ML-r²SCAN gives Nb3O4 [P63/m] a reflectance (λ = 633 nm) of 38.0 %.

ML-r²SCAN gives RbC₉ [P6₃/mmc, No. 194] a reflectance (λ = 633 nm) of 48.1 %.

ML-r²SCAN gives SrCu₂Zn₂ [I4/mmm, No. 139] a reflectance (λ = 633 nm) of 78.3 %.

ML-r²SCAN gives CeRh3B2 [P6/mmm] a reflectance (λ = 633 nm) of 56.5 %.

ML-r²SCAN gives YNi₉Sn₂ [P4/mmm, No. 123] a reflectance (λ = 633 nm) of 65.5 %.

ML-r²SCAN predicts that Y₂BeSi₂ [C2/m, No. 12] has a reflectance (λ = 633 nm) of 45.3 %.

ML-r²SCAN predicts that Y₂Ni₃CuSn₄ [C2/m, No. 12] has a reflectance (λ = 633 nm) of 46.7 %.

ML-r²SCAN+rVV10 gives Ba₃Sr₂Y₄Ti₃O₁₂ [Cm, No. 8] a reflectance (λ = 633 nm) of 30.1 %.

ML-r²SCAN predicts that Zr₆NbIr₅ [Pbca, No. 61] has a reflectance (λ = 633 nm) of 60.4 %.

ML-r²SCAN gives Sr₂CuSn₃ [Cm, No. 8] a reflectance (λ = 633 nm) of 53.1 %.

ML-r²SCAN predicts that ScCo3P2 [C2/m] has a reflectance (λ = 633 nm) of 52.3 %.

ML-r²SCAN predicts that MgU₄Si₄Ge₄Ru₇ [P1̄, No. 2] has a reflectance (λ = 633 nm) of 50.8 %.

ML-r²SCAN+rVV10 predicts that Sr₂CaAuN [P4/mmm, No. 123] has a reflectance (λ = 633 nm) of 18.9 %.

ML-r²SCAN gives EuZr4Zn2In6 [P6/mmm] a reflectance (λ = 633 nm) of 51.0 %.

ML-r²SCAN gives Ni₉Cu₂Ga [P4/mmm, No. 123] a reflectance (λ = 633 nm) of 67.6 %.

ML-r²SCAN predicts that Zr₄Al₁₁Ge [Pmmm, No. 47] has a reflectance (λ = 633 nm) of 57.3 %.

ML-r²SCAN gives SrCuGaP₂ [I4̄m2, No. 119] a reflectance (λ = 633 nm) of 36.9 %.

ML-r²SCAN gives U₂Co₃Si [P6₃/mmc, No. 194] a reflectance (λ = 633 nm) of 61.7 %.

ML-r²SCAN gives La₃Cu₄ [Cmcm, No. 63] a reflectance (λ = 633 nm) of 68.1 %.

ML-r²SCAN gives Ca₃Ir₂Sn₄ [C2/m, No. 12] a reflectance (λ = 633 nm) of 48.1 %.

ML-r²SCAN gives Zr₄NiSi₃ [Pm, No. 6] a reflectance (λ = 633 nm) of 48.3 %.

ML-r²SCAN predicts that Ba₈Y₉Sn₄Rh₆ [P3̄m1, No. 164] has a reflectance (λ = 633 nm) of 44.6 %.

ML-r²SCAN predicts that Ca₆FeCo₂₇AsP₁₂ [P4/mmm, No. 123] has a reflectance (λ = 633 nm) of 55.0 %.

ML-r²SCAN gives SrAu₂ [Cmcm, No. 63] a reflectance (λ = 633 nm) of 48.1 %.